Machine-learning estimates, not calculations

Calculations on a pair made of a manganese interstitial and a hydrogen interstitial (Mn_i–H_i) in A-La2O3 with estimated HSE06 (remark: shallow levels aren't counted) yield a transition level above valence band (+4/+3) of 2.02 eV.
Calculations on a pair made of oxygen incorporated on the sulfur sublattice and lithium incorporated on the molybdenum sublattice (O_S–Li_Mo) in molybdenite (MoS2) (space group P63/mmc) with ML-HSE06 (remark: shallow levels aren't counted) yield a transition level above valence band (-1/-2) of 0.78 eV.
With ML-predicted HSE06, we obtain for a pair made of phosphorus incorporated on the nitrogen sublattice and manganese incorporated on the gallium sublattice (P_N–Mn_Ga) in wurtzite GaN (space group P63mc) (remark: shallow levels aren't counted) a transition level above valence band (+1/0) of 1.03 eV.
Calculations on a pair made of cadmium incorporated on the hafnium sublattice and carbon incorporated on the hafnium sublattice (Cd_Hf–C_Hf) in ferroelectric orthorhombic HfO2 with estimated HSE06 (remark: shallow levels aren't counted) yield a transition level above valence band (-2/-4) of 4.6 eV.
Calculations on interstitial H next to interstitial vanadium (V, which isn't a vacancy) in monoclinic ZrO2 (space group P21/c) with ML-estimated HSE06 (remark: shallow levels aren't counted) yield a transition level above valence band (+4/+3) of 2.2 eV.
Calculations on a pair made of a cobalt interstitial and tellurium incorporated on the arsenic sublattice (Co_i–Te_As) in zinc-blende GaAs with ML-estimated HSE06 (remark: shallow levels aren't counted) yield a transition level above valence band (+2/0) of 1.28 eV.
With ML-HSE06, we obtain for a pair made of manganese incorporated on the hafnium sublattice and indium incorporated on the hafnium sublattice (Mn_Hf–In_Hf) in ordered Hf0.5Zr0.5O2 (space group Pc) (ordered alloy) (remark: shallow levels aren't counted) a transition level above valence band (-1/-2) of 2.1 eV.
With ML-estimated HSE06, we obtain for a pair made of a germanium vacancy defect and yttrium incorporated on the silicon sublattice (Vac_Ge–Y_Si) in zinc-blende Si0.5Ge0.5 (space group F-43m) (ordered alloy) (remark: shallow levels aren't counted) a transition level above valence band (-1/-2) of 0.79 eV.